# ML estimates for materials that may not exist

| crystal | space group | system | theory | remark | result |
|---|---|---|---|---|---|
| Ag2UMo2O10 | Pnma | - | ML-r2SCAN | - | average electron effective mass 24.4 m_e |
| amorphous Zr59Fe41 oxide | - | - | ML-r2SCAN+rVV10 | a learned potential made the glass | mass density ρ_m 5.40 g/cm^3 |
| Mg(0001)/1L-HfS₂ | - | - | ML-r2SCAN+rVV10 | - | energy per unit area to separate the interface into unrelaxed slabs 0.72 J/m^2 |
| β-Al₁.₂₅Ga₀.₇₅O₃/β-Ga₂O₃ interface (substrate: β-Al₀.₂₅Ga₁.₇₅O₃(2̄01)) | - | - | an ML model of a dielectric-dependent hybrid + spin-orbit coupling | this method failed a lab check | E_c(β-Ga₂O₃) - E_c(β-Al₁.₂₅Ga₀.₇₅O₃) -1.06 eV |
| (001) Fe₂GaTa₃ surface | P4/nmm, no. 129 | - | ML-r2SCAN+rVV10 | - | γ_surf 2.23 J/m^2 |
| orthorhombic perovskite-structured YAlO₃(001)/Ni(111) interface | - | - | ML-r2SCAN+rVV10 with HSE06 band edges | - | n-type SBH 3.55 eV |
| Fd-3m HfMo2(111) on I-4 Cu2ZnSnS4(100) | - | - | ML-r2SCAN+rVV10 | this method failed a lab check | work of separation (WoS) 3.59 J/m^2 |
| FeNi–ZrO₂ interface | - | - | ML-r2SCAN | a learned potential made the glass | work per unit area to separate the interface without relaxation 1.96 J/m^2 |
| AlAsTi | C2/m, no. 12 | Va(Al)×, Al-rich limit | ML-r2SCAN+rVV10 | - | defect formation energy 1.22 eV |
| C16H10F10LiIO | P-1 | - | ML-r2SCAN+rVV10 | - | average electron effective mass 6.1 m_e |
| O₁₀PbRaY₂Zr₂ | C2, no. 5 | - | ML-r2SCAN | - | shear modulus 51 GPa |
| GeTl₃ | P4/mmm, no. 123 | - | ML-r2SCAN | - | formation energy per atom 0.13 eV/atom |